crystal; space group; system; functional; remark; result
PaPrC2; R-3m, No. 166; -; ML-DFT-HSE06; -; energy of formation -0.33 eV per atom
AgLiMgGeTe4; Pc; -; ML-r²SCAN+rVV10; -; bulk modulus 34.2 GPa
amorphous Al54As46 oxide; -; -; ML-DFT-r2SCAN; a learned potential made the glass; formation energy -2.58 eV/atom
Hf2TeO6; C2/c; -; ML-r²SCAN+rVV10; -; bulk modulus 133 GPa
Ag5Zn2SbBr2F12; R-3c, No. 167; -; ML-DFT-r2SCAN; -; estimated band gap 1.73 eV
Ca5Ge4; R-3, No. 148; -; ML-DFT-PBEsol; -; estimated band gap 0.00 eV
CdSiAsP; I212121; Eu on Cd's site, in the growth that favours it most; ML-r²SCAN with HSE06 band edges; further charges may be stable; formation energy with Fermi level in mid gap 1.46 eV
MoFeScCa2O7; P21, No. 4; -; ML-r²SCAN+rVV10; -; bulk modulus 177 GPa
gamma-Sr2GeSe4; -; substitutional N impurity at the Se site, at the allowed chemical potentials that minimize its formation energy; ML-r²SCAN+rVV10 with HSE06 band edges; further charges may be stable; formation energy with Fermi level in mid gap 2.83 eV
amorphous Ni60Fe21Mg3B16 alloy; -; -; ML-DFT-r2SCAN; a learned potential made the glass; density 7.96 g/cm³
β-In0.25Ga1.75O3/β-Al1.5Ga0.5O3 on β-Ga2O3(−201); -; -; an ML model of a dielectric-dependent hybrid + SOC; this method failed a lab check; electron barrier from the first layer into the second 1.24 eV
CaY4As4Te; I4/m; (110) surface; ML-DFT-r2SCAN; -; work function 3.77 eV
a-Si0.91B0.09O0.782N0.782; -; -; ML-DFT-r2SCAN; a learned potential made the glass; static dielectric constant 5.90
Ti3Rh5 on AlGaAs2(001); -; -; ML-DFT-r2SCAN; -; interface energy 0.87 J/m²
rooseveltite (BiAsO4); -; substitutional S impurity at the O site, at the allowed chemical potentials that minimize its formation energy; ML-r²SCAN with HSE06 band edges; further charges may be stable; formation energy with Fermi level in mid gap 2.27 eV
Rh; Fm-3m, No. 225; dilute limit of Cu doping; ML-DFT-r2SCAN; -; heat of solution from its element 0.30 eV
Bi4Ni4Hf3; I-42m, No. 121; H interstitial defect; ML-DD-RSH-CAM; further charges may be stable; transition level above valence band (+1/0) 0.43 eV
InCo6As4; P-6m2, No. 187; neutral Co vacancy, Co-rich growth conditions; ML-DFT-r2SCAN; -; defect formation energy -0.07 eV
C20H17NO8S2; P1, No. 1; -; ML-DFT-HSE06; -; electronic permittivity 2.80
MnGa(PO4)2; P-1; -; ML-r²SCAN+U; -; estimated band gap 1.56 eV
Tm2Na2B2TeO10; P-1, No. 2; Na_i migration, ion charge: 1, path: the easiest; ML-r²SCAN on a learned potential's paths; -; migration barrier 0.17 eV
GaAs/Ga0.5Al0.5P heterojunction on GaP(001); -; -; ML-HSE06 + SOC; this method failed a lab check; electron barrier from the first layer into the second -0.24 eV
Nb6Ge5Mo4(031) surface; C2221, No. 20; -; ML-DFT-r2SCAN; -; work function 4.17 eV
Ba2Ca2P3; C2/m; (010) surface; ML-r²SCAN+rVV10; -; ionization potential 3.09 eV